| Crystal | Symmetry | System | Functional | E_vac − E_VBM [eV] |
|---|---|---|---|---|
| (001) Rb2SeO3 surface | P21/c, No. 14 | from the bulk band edges | ML-DFT (r2SCAN) | 4.8 |
| (001) ordered Sb2Se0.75S2.25 surface | P-1, No. 2 | from the bulk band edges | ML-r²SCAN+rVV10 | 5.6 |
| (010) Si3S4O2 surface | C2221, No. 20 | from the bulk band edges | ML-hybrid DFT (HSE06) | 8.1 |
| (100) ordered GaSb0.5As0.5 surface | Pna21, No. 33 | from the bulk band edges | ML-hybrid DFT (HSE06) | 4.9 |
| K3Rb2Au5Br20 | I212121 | (110) surface, from the bulk band edges | ML-r²SCAN+rVV10 | 6.8 |
| K3CrAs4P | P-1 | (01-1) surface, from the bulk band edges | ML-r²SCAN+rVV10 | 3.1 |
| K2Sc2PuS6 | C2/m | (100) surface, from the bulk band edges | ML-r²SCAN+rVV10 | 4.2 |
| Bi4Pa2O11 | P-1 | (10-3) surface, from the bulk band edges | ML-DFT (r2SCAN) | 5.8 |
| (001) SrSn(VO4)2 surface | C2/m, No. 12 | from the bulk band edges | ML-hybrid DFT (HSE06) | 6.2 |
| (103) CuInGa4Se8 surface | P-42m, No. 111 | from the bulk band edges | ML-hybrid DFT (HSE06) | 6.0 |
| C12H15N7O2 | P21/m | (100) surface, from the bulk band edges | ML-hybrid DFT (HSE06) | 5.9 |
| (210) BaSnS3 surface | P4mm, No. 99 | from the bulk band edges | ML-DFT (r2SCAN) | 5.4 |